Values estimated by a neural network for possibly hypothetical materials (not calculations):

When rhombohedral YMg2In3Cu6 (#160) is calculated with ML-r²SCAN, the lowest plasmon energy is 13 eV.
When cubic Y2CoSi3 (#217) is calculated with ML-r²SCAN, the lowest plasmon energy is 16 eV.